{"compound": "1L ZrS2 contacted by RhTe2", "method": "ML-r2SCAN+rVV10", "ideal work of separation (unrelaxed) [J/m2]": 0.28}
{"compound": "1L arsenene contacted by TiSe2", "method": "ML-r2SCAN+rVV10", "ideal work of separation (unrelaxed) [J/m2]": 0.27}